Estimates, from a fitted model

# ML-estimated Debye temperature [K]; ML-estimated ΔH_f [eV/atom]
LuGe0.034Ni0.646Si3.13 | 470 -0.55
Dy-Sn-Ir compound DySnIr2 (Fm-3m) | 250 -0.71
Ba9Hf3Ge2Se19 | 200 -1.8
Ca2Ti2Sb2OF2 | 280 -2.4
RbYCo2Se4 (rubidium yttrium cobalt selenide) | 200 -1.1
CaRhSi3 | 370 -0.62
Ga4ZnSSe6 | 250 -0.8
EuAl3.6Au0.4Ni | 360 -0.57
Li-Mn-Pb compound Li2MnPb (Fm-3m) | 220 -0.22
YbZr2Zn6S14 (ytterbium zirconium zinc sulfide) | 290 -1.3
Al6Ge5 (aluminum germanide) | 370 -0.06
Ir1.08Si0.75Ge0.25 | 260 -0.60
La2MnNiN0.6O5.4Pb0.1 | 370 -2.6
KCo2P2 (potassium cobalt phosphide) | 340 -0.61
Sb3Rh4 | 270 -0.50
Co0.9Fe0.1SiO3 | 580 -2.4
Mg-Pt-Ga compound MgPtGa | 250 -0.70
Sr-In-Ir compound SrIn4Ir | 220 -0.41
Pr-Zr-Tl compound Pr3ZrTl3 | 180 -0.47
KYP2 (potassium yttrium phosphide) | 310 -1.1
Al2GeO5 (Pnnm) | 720 -2.9
AsInHf2 | 250 -0.76
YSiRu | 340 -0.8
Cr-Ru compound Cr0.61Ru0.39 (Pm-3n) | 460 0.04
Rb0.94Cs0.06MnSb (rubidium cesium manganese antimonide) | 180 -0.43
Re7Te3 | 190 0.11
Ho-Co-Sn compound Ho6CoSn2 | 230 -0.58
TlI3 | 92 -0.34
Ti2CuC (titanium copper carbide) | 470 -0.53
Ga-Co-Cu compound Ga7CoCu2 | 350 -0.17
Ho5Al2Mo8S23 | 340 -1.4
LaFePO0.93F0.07 | 360 -2.1